Estimates, from a fitted model

For Li3YFe2O6: ML-estimated coefficient of linear thermal expansion ≈ 12.7 10⁻⁶/K